Estimates, from a fitted model

# ML-estimated elastic constant c11 [GPa]; ML-estimated highest phonon frequency [cm⁻¹]
Mg8Ni4B: 130 490
Tb<sub>2</sub>Zr<sub>2</sub>O<sub>7</sub>: 311 770
Ir<sub>0.59</sub>Os<sub>0.41</sub>: 699 200
Ti<sub>0.98</sub>Ga<sub>0.02</sub>: 165 230
CaIF: 66 340
Tl<sub>3</sub>Mn<sub>2</sub>Br<sub>7</sub>: 31.1 170
TiSiO<sub>4</sub>: 338 1000
Ag0.97Pd0.03: 132 180
CeP12Pt4: 253 490
Zn<sub>0.74</sub>Fe<sub>0.1746</sub>Er<sub>0.0054</sub>Mg<sub>0.08</sub>Al<sub>2</sub>O<sub>4</sub>: 290 810
Nd<sub>0.78</sub>Fe<sub>1.22</sub>O<sub>3</sub>: 241 700
La<sub>0.99</sub>Y<sub>0.01</sub>: 41.9 120
Cu<sub>0.99</sub>Pd<sub>0.01</sub> [Fm-3m]: 168 250
CsBa<sub>4</sub>TaCr<sub>2</sub>O<sub>13</sub>: 91 990
Pd<sub>0.03</sub>Pb<sub>0.97</sub>F<sub>2</sub>: 90 320
IrHfRh: 354 240
Si0.25As0.75: 121 400
LuBiRu: 173 210
K<sub>3</sub>Ni<sub>3</sub>Se<sub>2</sub>Br<sub>17</sub>: 26.8 270
TbSi2Pt2: 230 420
Ba<sub>3</sub>Br<sub>3</sub>Cs<sub>3</sub>F<sub>12</sub>Fe<sub>2</sub>: 52 500
Si3Al4: 138 430
AuIn: 92 150
Co<sub>23</sub>Cd<sub>23</sub>Rh<sub>54</sub>: 237 240